formula & symmetry & system & functional & remark & result \\
\hline
Ni2MnSeS2 & P63/mmc & - & ML-r2SCAN meta-GGA & - & effective mass of holes 1.04 m_0 \\
C14H15N3S & P-1 & (1-31) surface & ML-r2SCAN meta-GGA & - & surface energy 0.06 J m⁻² \\
Zn2CuSn2As3P16 & P-1 & - & ML-r²SCAN and r²SCAN+rVV10 & - & total (electronic + ionic) dielectric constant 14.0 \\
LiCaN & R-3m & neutral nitrogen vacancy, N-rich growth conditions & ML-r2SCAN meta-GGA & - & formation energy E_f 3.59 eV \\
BaCa2SbP2H3 & P-1 & - & ML-HSE06 hybrid DFT & - & estimated electronic band gap 1.39 eV \\
Ba7PbSe5 & Cmcm & - & ML-r²SCAN+rVV10 & - & shear modulus μ 17.2 GPa \\
Y5Ni2Sb10Ir3 & C2/c & - & ML-r²SCAN+rVV10 & - & plasma frequency 2.62 eV \\
MnTiO3(01-12)/Ag3PSe4(110) interface & - & - & ML-r²SCAN+rVV10 with HSE06 band edges & - & valence band offset E_v(MnTiO3) − E_v(Ag3PSe4) -0.65 eV \\
SrCa2O3 & P-3m1 & nitrogen substitutional on oxygen & ML-r²SCAN with HSE06 band edges & further charges may be stable & trap level E_t − E_v (0/-) 2.52 eV \\
non-crystalline La-Y-O (cation ratio La:Y = 69:31) & - & - & ML-r²SCAN with HSE06's shift & a learned potential made the glass; this method failed a lab check & estimated optical band gap E_g from the Tauc plot 4.96 eV \\
ZrN on ZnO(000-1) & - & - & ML-r2SCAN meta-GGA & - & interface energy E_int -2.07 J m⁻² \\
a-La0.7Si0.3O1.65/4H-SiC & - & - & ML-r²SCAN with hybrid band edges & a learned potential made the glass; this method failed a lab check & conduction band offset (La0.7Si0.3O1.65 minus 4H-SiC) 1.24 eV \\
SrCu2ZrO4 & I-42m & - & ML-r2SCAN meta-GGA & - & formation energy -2.19 eV per atom \\
Ta8Ir & I4/mmm & (101) surface & ML-DFT (PBEsol) & - & surface energy 3.00 J m⁻² \\
Fe8Ir & R-3 & - & ML-r2SCAN meta-GGA & - & ρ(300 K) 14.3 μΩ-cm \\
non-crystalline zinc germanium tungsten silicon oxide (Ge/(Zn+Ge+W+Si) = 0.33, W/(Zn+Ge+W+Si) = 0.25, Si/(Zn+Ge+W+Si) = 0.08) & - & - & ML-r²SCAN+rVV10 & a learned potential made the glass & density 5.01 g/cm^3 \\
La4Ge2C & P21/m & - & ML-r2SCAN meta-GGA & - & formation energy -0.66 eV per atom \\
CaPd2SeICl7 & P-1 & - & ML-r²SCAN and r²SCAN+rVV10 & - & high-frequency dielectric constant 5.26 \\
Ba8Cd8OS15 & P1 & - & ML-HSEsol & - & estimated electronic band gap 2.87 eV \\
amorphous Al62Hf38 oxynitride with 17% N & - & - & ML-r2SCAN meta-GGA & a learned potential made the glass & total dielectric constant (electronic + ionic) 13.5 \\
non-crystalline Te-Ga-S-Sb (32 at.% Ga, 14 at.% S and 6 at.% Sb, balance Te) & - & - & ML-r²SCAN+D3 & a learned potential made the glass & ΔE_f -0.29 eV per atom \\
interface of Ge0.875Sn0.125 with Si0.40625Ge0.59375, strained to Si (001) & - & - & ML-HSE06 + SOC & this method failed a lab check & conduction band offset E_c(Si0.40625Ge0.59375) − E_c(Ge0.875Sn0.125) -0.04 eV \\
amorphous Si36As16Se43Ga5 & - & - & ML-r²SCAN+rVV10 & a learned potential made the glass & energy of formation -0.23 eV per atom \\
CaMg6Ag4 & R-3m & - & ML-r2SCAN meta-GGA & - & formation energy -0.15 eV per atom \\